1. GeSi<sub>3</sub>Ta<sub>4</sub>Zr (space group Cmcm): ML-r2SCAN meta-GGA bulk resistivity at room temperature 40.0 μΩ-cm
2. As<sub>6</sub>Cs<sub>2</sub>KSc<sub>3</sub>Y<sub>2</sub> (space group P-1): ML-r²SCAN+rVV10 hole eff. mass 0.84 m_0
3. GeO<sub>2</sub> (space group P4<sub>2</sub>/mnm), carbon substitutional on oxygen: ML-r²SCAN with HSE06 band edges (remark: further charges may be stable) E(+1/0) - E<sub>VBM</sub> 1.69 eV
4. intermetallic Sc<sub>2</sub>TiMn (100) surface (space group Fm-3m): ML-r2SCAN meta-GGA E<sub>surf</sub> 1.26 J/m2
5. Fe(110) on SiC(11−20) (4H structure): ML-r²SCAN+rVV10 (remark: this method failed a lab check) work of separation W<sub>sep</sub> 3.51 J/m2
6. Cu<sub>4</sub>P<sub>3</sub>Se<sub>4</sub> (001) surface (space group P-1): an ML model of the study of adsorption in HSE06+D4 (starting from r²SCAN+rVV10's structures) ΔE_S* (HSE06+D4) 0.61 eV
7. magnesium aluminum tin nitride MgAl<sub>2</sub>SnN<sub>4</sub> (space group C2/c), magnesium vacancy diffusion, ion charge: 2, path: the easiest: ML-HSE06 on a learned potential's paths barrier height for migration 2.59 eV
8. TiN(001) bonded to matlockite-structured LaOBr(001): ML-r²SCAN+rVV10 (remark: this method failed a lab check) work of separation W<sub>sep</sub> 0.32 J/m2
9. film of HfB<sub>12</sub>(111) (Fm-3m) on SrTe(100) (Fm-3m): ML-r²SCAN+rVV10 with HSE06 band edges (remark: this method failed a lab check) φ<sub>Bn</sub> 0.89 eV
10. melt-quenched amorphous SiTaYTiON (14.8 at.% Si, 13.1 at.% Ta, 4.9 at.% Y, 2.5 at.% Ti, 44.6 at.% O and 20.1 at.% N): ML-r2SCAN meta-GGA (remark: a learned potential made the glass) predicted E<sub>g</sub> (with band tails) 2.50 eV
11. Li<sub>3</sub>SbTe<sub>4</sub> (100) surface (space group Pmn2<sub>1</sub>): ML-r²SCAN+rVV10 VBM depth below vacuum 5.47 eV
12. O<sub>9</sub>P<sub>2</sub>SiV (space group P-1): ML-r²SCAN+U predicted energy gap 2.05 eV
13. GaAs0.9375P0.0625/In0.75Ga0.25As on GaAs(001): ML-HSE06 with spin–orbit coupling (remark: this method failed a lab check) ΔE<sub>c</sub> (In<sub>0.75</sub>Ga<sub>0.25</sub>As relative to GaAs<sub>0.9375</sub>P<sub>0.0625</sub>) -0.56 eV
14. cesium lithium aluminum arsenide Cs<sub>2</sub>LiAlAs<sub>2</sub> (space group Pmma): ML-r2SCAN meta-GGA shear modulus 12.7 GPa
15. HfSi(001) (Pnma)/LaAlO<sub>3</sub>(10-14) (R-3c) junction, fit 3: ML-r²SCAN+rVV10 (remark: this method failed a lab check) work of separation W<sub>sep</sub> 1.68 J/m2
16. cadmium zinc iodide CdZnI<sub>4</sub> (space group P-43n), (110) surface, from the bulk band edges: ML-r²SCAN+rVV10 VBM depth below vacuum 6.73 eV
17. HfMo<sub>2</sub>(111) (Fd-3m)/NiB(010) (Cmcm) junction: ML-r²SCAN+rVV10 (remark: this method failed a lab check) work of separation W<sub>sep</sub> 4.49 J/m2
18. junction between ZnSe<sub>0.75</sub>Te<sub>0.25</sub> and Si<sub>0.125</sub>Ge<sub>0.875</sub> on GaAs(110): ML-HSE06 with spin–orbit coupling (remark: this method failed a lab check) ΔE<sub>v</sub> (ZnSe<sub>0.75</sub>Te<sub>0.25</sub> relative to Si<sub>0.125</sub>Ge<sub>0.875</sub>) -1.04 eV
19. β-Ga<sub>2</sub>O<sub>3</sub>(-201)–CuAl interface: ML-r2SCAN meta-GGA interfacial energy -2.70 J/m2
20. LaCu35 (space group P-6m2): ML-r2SCAN meta-GGA formation enthalpy 0.02 eV atom⁻¹
21. yttrium bismuth gold oxide YBi<sub>2</sub>AuO<sub>8</sub> (space group Cmmm): ML-r2SCAN meta-GGA plasma energy ħω_p 1.57 eV
22. BaCaS<sub>4</sub>Se<sub>3</sub>Si<sub>4</sub> (space group P1): ML-r²SCAN+rVV10 electron effective mass m* 0.72 m_0
23. zinc zirconium sulfide Zn<sub>3</sub>ZrS<sub>5</sub> (space group Pmma), zirconium-on-zinc antisite: ML-r²SCAN with HSE06 band edges (remark: further charges may be stable) E(0/−1) - E<sub>VBM</sub> 1.89 eV
24. Rh8Zn6Te (space group P4/mmm): ML-r2SCAN meta-GGA shear modulus 74 GPa
25. Nb<sub>3</sub>Al gate electrode on amorphous SiO<sub>2</sub>: ML-r2SCAN meta-GGA (remark: a learned potential made the glass) rigid work of separation 1.45 J/m2
26. Tl(0001) on PbWO4(001) (scheelite structure): ML-r²SCAN+rVV10 (remark: this method failed a lab check) work of separation W<sub>sep</sub> 0.39 J/m2
27. amorphous SiO<sub>2</sub>/HfO<sub>2</sub> gate stack with 3.6×10¹⁴ cations/cm² in its 50% Eu–50% V oxide dipole layer: ML-r2SCAN meta-GGA (remark: a learned potential made the glass; this method failed a lab check; the HfO2 is largely crystalline) threshold voltage shift -0.274 V
28. junction between In<sub>0.625</sub>Ga<sub>0.375</sub>As and Sn<sub>0.375</sub>Ge<sub>0.625</sub> on InP(001): ML-HSE06 with spin–orbit coupling (remark: this method failed a lab check) ΔE<sub>v</sub> (In<sub>0.625</sub>Ga<sub>0.375</sub>As relative to Sn<sub>0.375</sub>Ge<sub>0.625</sub>) -0.57 eV
29. zinc-blende AlSb (100) surface, from the bulk band edges: ML-HSE06 hybrid DFT VBM depth below vacuum 5.30 eV
30. Zr2GeSi (space group P21/m), (001) surface: ML-r2SCAN meta-GGA E<sub>surf</sub> 1.73 J/m2
31. bilayer MgSe: ML-r²SCAN+rVV10 (remark: this method failed a lab check) ideal work of separation 0.261 J/m2
32. melt-quenched amorphous magnesium tantalum oxide (Ta/(Mg+Ta) = 0.37): ML-r²SCAN with HSE06's shift (remark: a learned potential made the glass; this method failed a lab check) predicted optical gap E<sub>opt</sub> from Tauc extrapolation 5.03 eV